Approximate values from a learned model for known or invented materials (not first-principles results):

amorphous 84.7SiO<sub>2</sub>-5.8Al<sub>2</sub>O<sub>3</sub>-9.5GeO<sub>2</sub> (mol%)
functional: ML-r²SCAN+rVV10
remark: a learned potential made the glass
density (d): 2.4 g cm⁻³

amorphous 92.3P<sub>2</sub>O<sub>5</sub>-7.7GeO<sub>2</sub> (mol%)
functional: ML-r²SCAN+rVV10
remark: a learned potential made the glass
density (d): 2.6 g cm⁻³

amorphous 81.6SiO<sub>2</sub>-8.4B<sub>2</sub>O<sub>3</sub>-6.7MgO-3.4Al<sub>2</sub>O<sub>3</sub> (mol%)
functional: ML-r²SCAN+rVV10
remark: a learned potential made the glass
density (d): 2.2 g cm⁻³

amorphous 21.4Al<sub>2</sub>O<sub>3</sub>-38.6HfO<sub>2</sub>-16.6Ta<sub>2</sub>O<sub>5</sub>-23.4SnO<sub>2</sub> (mol%)
functional: ML-r²SCAN+rVV10
remark: a learned potential made the glass
density (d): 7.0 g cm⁻³

amorphous 56SiO<sub>2</sub>-27BaO-17TiO<sub>2</sub> (mol%)
functional: ML-r²SCAN+rVV10
remark: a learned potential made the glass
density (d): 3.6 g cm⁻³

amorphous 88.8ZnO-9.2ZrO<sub>2</sub>-2Ga<sub>2</sub>O<sub>3</sub> (mol%)
functional: ML-r²SCAN+rVV10
remark: a learned potential made the glass
density (d): 5.5 g cm⁻³

amorphous Al76Fe24 oxynitride with 46% N
functional: ML-r²SCAN+rVV10
remark: a learned potential made the glass
density (d): 3.6 g cm⁻³

Ni<sub>66</sub>Co<sub>15</sub>In<sub>19</sub> glass
functional: ML-r²SCAN
remark: a learned potential made the glass
density (d): 9.0 g cm⁻³

amorphous 82ZnO-18SiO<sub>2</sub> (mol%)
functional: ML-r²SCAN+rVV10
remark: a learned potential made the glass
density (d): 4.8 g cm⁻³

amorphous 31.9Al<sub>2</sub>O<sub>3</sub>-58.2SiO<sub>2</sub>-9.9B<sub>2</sub>O<sub>3</sub> (mol%)
functional: ML-r²SCAN+rVV10
remark: a learned potential made the glass
density (d): 2.5 g cm⁻³

amorphous Sr55Cr45 oxynitride with 39% N
functional: ML-r²SCAN+rVV10
remark: a learned potential made the glass
density (d): 4.5 g cm⁻³

Ni<sub>74</sub>Ge<sub>17</sub>K<sub>9</sub> glass
functional: ML-r²SCAN
remark: a learned potential made the glass
density (d): 7.4 g cm⁻³

Mo<sub>63</sub>Al<sub>17</sub>Ni<sub>20</sub> glass
functional: ML-r²SCAN
remark: a learned potential made the glass
density (d): 8.7 g cm⁻³

Ta<sub>51</sub>Co<sub>22</sub>P<sub>15</sub>B<sub>12</sub> glass
functional: ML-r²SCAN
remark: a learned potential made the glass
density (d): 13.2 g cm⁻³

amorphous As<sub>50</sub>Ge<sub>13</sub>Te<sub>33</sub>Se<sub>4</sub>
functional: ML-r²SCAN+rVV10
remark: a learned potential made the glass
density (d): 5.1 g cm⁻³

amorphous Ge37As11Sb15Se37
functional: ML-r²SCAN+rVV10
remark: a learned potential made the glass
density (d): 5.0 g cm⁻³

amorphous 29Ta<sub>2</sub>O<sub>5</sub>-51.6MgO-19.4SiO<sub>2</sub> (mol%)
functional: ML-r²SCAN+rVV10
remark: a learned potential made the glass
density (d): 5.8 g cm⁻³

Fe<sub>71</sub>B<sub>19</sub>Cu<sub>10</sub> glass
functional: ML-r²SCAN
remark: a learned potential made the glass
density (d): 7.5 g cm⁻³

amorphous Hf<sub>0.96</sub>Al<sub>0.04</sub>O<sub>0.792</sub>N<sub>0.792</sub>
functional: ML-r²SCAN+rVV10
remark: a learned potential made the glass
density (d): 9.9 g cm⁻³

amorphous 35.1B<sub>2</sub>O<sub>3</sub>-41.9MgO-23ZrO<sub>2</sub> (mol%)
functional: ML-r²SCAN+rVV10
remark: a learned potential made the glass
density (d): 3.1 g cm⁻³

amorphous As5Ge5In11Te79
functional: ML-r²SCAN+rVV10
remark: a learned potential made the glass
density (d): 5.7 g cm⁻³

amorphous Ta<sub>0.91</sub>Sc<sub>0.09</sub>O<sub>0.964</sub>N<sub>0.964</sub>
functional: ML-r²SCAN+rVV10
remark: a learned potential made the glass
density (d): 8.6 g cm⁻³

amorphous 73SiO<sub>2</sub>-14SnO<sub>2</sub>-13HfO<sub>2</sub> (mol%)
functional: ML-r²SCAN+rVV10
remark: a learned potential made the glass
density (d): 3.5 g cm⁻³

amorphous 81HfO<sub>2</sub>-19CaO (mol%)
functional: ML-r²SCAN+rVV10
remark: a learned potential made the glass
density (d): 8.4 g cm⁻³

amorphous P94Ni6 oxide
functional: ML-r²SCAN+rVV10
remark: a learned potential made the glass
density (d): 2.6 g cm⁻³

Zn<sub>12</sub>Sn<sub>3</sub>Ag<sub>85</sub> glass
functional: ML-r²SCAN+rVV10
remark: a learned potential made the glass
density (d): 8.5 g cm⁻³

amorphous 64Nb<sub>2</sub>O<sub>5</sub>-36Al<sub>2</sub>O<sub>3</sub> (mol%)
functional: ML-r²SCAN+rVV10
remark: a learned potential made the glass
density (d): 4.0 g cm⁻³

Mo<sub>46</sub>Co<sub>39</sub>Hf<sub>9</sub>Zr<sub>6</sub> glass
functional: ML-r²SCAN
remark: a learned potential made the glass
density (d): 10.1 g cm⁻³

amorphous 53.9ZnO-42.5TeO<sub>2</sub>-3.6Ga<sub>2</sub>O<sub>3</sub> (mol%)
functional: ML-r²SCAN+rVV10
remark: a learned potential made the glass
density (d): 5.5 g cm⁻³

amorphous Si<sub>0.95</sub>Y<sub>0.05</sub>O<sub>0.608</sub>N<sub>0.912</sub>
functional: ML-r²SCAN+rVV10
remark: a learned potential made the glass
density (d): 3.0 g cm⁻³

amorphous Y<sub>0.66</sub>Si<sub>0.27</sub>Zr<sub>0.07</sub>O<sub>1.548</sub>N<sub>0.081</sub>
functional: ML-r²SCAN+rVV10
remark: a learned potential made the glass
density (d): 4.6 g cm⁻³

amorphous 75Ta<sub>2</sub>O<sub>5</sub>-25Nb<sub>2</sub>O<sub>5</sub> (mol%)
functional: ML-r²SCAN+rVV10
remark: a learned potential made the glass
density (d): 6.6 g cm⁻³